crystal, symmetry, theory, result
V₄MnTiO₈, Fd-3m, ML-HSE06 hybrid DFT, atomic volume 11.0 Å³/atom
SrSbSe₂Cl, Cmcm, ML-r2SCAN meta-GGA, electron effective mass along c 0.53 m_e
Ru₁₅Ir₄Nb₁₂Nd₂O₃, R-3, ML-r2SCAN meta-GGA, ε2 at 1.5 eV excluding the intraband (Drude) term 35.0
Ni₃SrBa₂Ge₉, P-3c1, ML-r2SCAN meta-GGA, width of the hyperbolic frequency range 0.000 eV
In₃Sr₃Si, P-3m1, ML-r2SCAN meta-GGA, σ_abs/V for a small spherical nanoparticle in water at λ = 700–1350 nm 5.13 μm²/μm³
PbCaRb₈Cl₁₄, Ama2, ML-r2SCAN+rVV10, energy spacing of the two uppermost valence bands 0.007 eV
UTl₂Sb₂S₆, P-1, ML-r2SCAN+rVV10, largest gap in the vibrational density of states (VDOS) 28 cm⁻¹
ZnFe2TiO6, R3, ML-r2SCAN+U, transverse sound velocity 3.78 km s⁻¹